According to ML-r2SCAN, Ni15AuZn4 [Imm2] has a plasma frequency ω_p of 4.61 eV.